Ba2HOBr in P3m1 by ML-DFT-r2SCAN -> direction-averaged coefficient of linear thermal expansion (CLTE) at 300 K 16.4 10⁻⁶/K
W2MoGe in P4/nmm by ML-r2SCAN, quasi-harmonic to first order -> r²SCAN orientation-averaged coefficient of linear thermal expansion at 300 K 6.4 10⁻⁶/K
palladium dioxide in Pbcn, No. 60 by ML-r2SCAN, quasi-harmonic to first order -> r²SCAN orientation-averaged coefficient of linear thermal expansion at 300 K 5.1 10⁻⁶/K
La₃Cu₂Ag in P3̄m1, No. 164 by ML-DFT-r2SCAN -> direction-averaged coefficient of linear thermal expansion (CLTE) at 300 K 14.4 10⁻⁶/K
Ga3F8 in Cc by ML-r2SCAN, quasi-harmonic to first order -> r²SCAN orientation-averaged coefficient of linear thermal expansion at 300 K 21.1 10⁻⁶/K
GeAsTe₃ in P3̄1m, No. 162 by ML-r2SCAN+rVV10 -> direction-averaged coefficient of linear thermal expansion (CLTE) at 300 K 15.0 10⁻⁶/K
Ti₄ThO in P2₁/c, No. 14 by ML-r2SCAN, quasi-harmonic to first order -> r²SCAN orientation-averaged coefficient of linear thermal expansion at 300 K 7.9 10⁻⁶/K
ZnSi4S4 in F-43m by ML-r2SCAN, quasi-harmonic to first order -> r²SCAN orientation-averaged coefficient of linear thermal expansion at 300 K 6.3 10⁻⁶/K
Sr₂Mn₃Cu₇O₁₀ in P1, No. 1 by ML-r2SCAN+U -> direction-averaged coefficient of linear thermal expansion (CLTE) at 300 K 9.2 10⁻⁶/K
Hf₅Co₅Cu₃Rh₂ in Cm, No. 8 by ML-r2SCAN, quasi-harmonic to first order -> r²SCAN orientation-averaged coefficient of linear thermal expansion at 300 K 9.4 10⁻⁶/K
ScRh₆B₄ in P6/mmm, No. 191 by ML-r2SCAN, quasi-harmonic to first order -> r²SCAN orientation-averaged coefficient of linear thermal expansion at 300 K 7.5 10⁻⁶/K
PdBi in P63/mmc by ML-r2SCAN, quasi-harmonic to first order -> r²SCAN orientation-averaged coefficient of linear thermal expansion at 300 K 13.5 10⁻⁶/K